1. Ta₅Zr₃Ca₂O₁₀(100) surface (space group P4/mmm, tetragonal): ML-r2SCAN E_surf 1.42 J/m²
2. Zn₁₅Rh₂Sr₂ (space group R3̄m, rhombohedral): ML-r2SCAN unscreened plasma frequency 3.65 eV
3. FeW₂(102) surface (space group I4/mmm, tetragonal): ML-PBEsol E_surf 3.40 J/m²
4. HfS₂(0001)/CsN₃(100): ML-r²SCAN+rVV10 (remark: this method failed a lab check) work of interfacial separation 0.21 J/m²
5. Hg₈Na₃K₉Sb₄O₂₄ (space group C2, monoclinic): ML-r2SCAN electron effective mass 0.54 m_0
6. Nb₂Se(001) on hexagonal BN(0001): ML-r²SCAN+rVV10 with HSE06 band edges (remark: this method failed a lab check) electron barrier height 2.25 eV
7. Sr2Hf7O16 (space group R-3), N on O's site: ML-r²SCAN with HSE06 band edges (remark: further charges may be stable) (-1/0) acceptor level above the valence band 1.93 eV
8. diamond(111) contacted by CrSi: ML-r2SCAN interfacial energy γ 3.51 J/m²
9. SrNb₂O₆(101)/tetragonal BaTiO₃(100) junction: ML-r²SCAN+rVV10 with HSE06 band edges VBO (SrNb₂O₆ relative to BaTiO₃) -0.66 eV
10. Nd (space group Fm3̄m, cubic), dilute P solute: ML-r2SCAN enthalpy of solution from the pure element -2.28 eV
11. CPbF₆ (space group Cc, monoclinic): ML-r²SCAN+rVV10 (remark: without LO-TO splitting) highest Γ-point phonon frequency 1285 1/cm
12. Cu₃Li₂Ge₄O₁₂ (space group P1̄, triclinic): ML-HSE06 high-frequency dielectric constant ε∞ 3.25
13. YTaO4 (space group P2/c), neutral O vacancy, O-rich: ML-r2SCAN ΔEf 6.32 eV
14. Rh₂Mg₂O₅(010) surface (space group Pbam, orthorhombic), from the bulk band edges: ML-r²SCAN+U E_vac − E_VBM 4.72 eV
15. AlCd₂NaF₈ (space group Cmmm, orthorhombic): ML-HSE06 predicted bandgap 6.34 eV
16. a-SiO₂/a-HfO₂ interface with PO_x interlayer (P dose 10.9×10¹⁴ cm⁻²): ML-r2SCAN (remark: a learned potential made the glass; this method failed a lab check; the HfO2 is largely crystalline) ΔVth -0.478 V